Zn4In2P3Au3S6 in R-3m, (01-12) surface, from the bulk band edges / ML-HSE / ionization potential (IP): 5.51 eV
BeIn₂S₄(101) surface in Pnma, from the bulk band edges / ML-r2SCAN+rVV10 / ionization potential (IP): 6.87 eV
La₉Lu₄Ga₃O₂₄(100) surface in I-43m, from the bulk band edges / ML-r²SCAN / ionization potential (IP): 4.48 eV
CsIF in I4/mmm, (101) surface, from the bulk band edges / ML-r2SCAN+rVV10 / ionization potential (IP): 5.40 eV